Rb6Mn3Br14 (P3) by ML-r2SCAN+U+rVV10 → predicted band-gap energy 0.19 eV